Neural-network predictions for materials that may not exist (not simulated directly).

Compound, Method, Work of adhesion W_adh for rigid separation [J/m^2]
monolayer SnSe2 on TaN(110), ML-r2SCAN+rVV10, 5.54
Cu (100)/1L-HfSe2, ML-r2SCAN+rVV10, 0.94
monolayer TiS3 on NiTe2, ML-r2SCAN+rVV10, 0.34
monolayer PdSe2 on Mg(0001), ML-r2SCAN+rVV10, 3.45
Cd (10-10)/1L-HfSe2, ML-r2SCAN+rVV10, 0.43
NbSe2/1L-PdSe2, ML-r2SCAN+rVV10, 0.30
Td-MoTe2/1L-PdS2, ML-r2SCAN+rVV10, 0.28
IrO2 (110)/1L-arsenene, ML-r2SCAN+rVV10, 2.10
TaN (100)/1L-MoSi2N4, ML-r2SCAN+rVV10, 0.85
PdBi2/1L-InSe, ML-r2SCAN+rVV10, 0.33
Os (0001)/1L-BiOI, ML-r2SCAN+rVV10, 0.67
Cu (110)/1L-SnS, ML-r2SCAN+rVV10, 1.42
HfTe2/1L-PtS2, ML-r2SCAN+rVV10, 0.24
graphite/1L-PdS2, ML-r2SCAN+rVV10, 0.31
monolayer HfSe2 on HfTe2, ML-r2SCAN+rVV10, 0.23
Pb (100)/1L-MoSSe (S side down), ML-r2SCAN+rVV10, 0.42